Compound  Space group  Method  Bulk modulus B0 [GPa]
hexagonal Zr₃CoNiPtAl₃  P6̄, hexagonal  ML-r2SCAN  152
rhombohedral VCrPtAu  R3m, rhombohedral  ML-r2SCAN  154
rhombohedral Rh₂AuGe₄  R3̄m, rhombohedral  ML-r2SCAN  132
rhombohedral GaSi₂P  R3m, rhombohedral  ML-r2SCAN  91